{"compound": "amorphous B–N–H (48 at.% B, 35 at.% N and 17 at.% H, mass density 1.821 g cm⁻³)", "method": "ML-r2SCAN with HSE06's shift", "remark": "a learned potential made the glass; this method failed a lab check", "refractive index at 633 nm": 1.998}
{"compound": "tetragonal MnIr(110)/ferroelectric orthorhombic ZrO2(110), lattice match 3", "method": "ML-r2SCAN+rVV10", "interface dipole [eV]": 1.38}
{"compound": "Ca2NiPd2", "space_group": "Cmce, #64", "method": "ML-r²SCAN", "hydrostatic bulk modulus [GPa]": 76}
{"compound": "YZrAu4", "space_group": "C2/m, #12", "method": "ML-r²SCAN", "formation energy with spin-orbit coupling [eV/atom]": -0.79}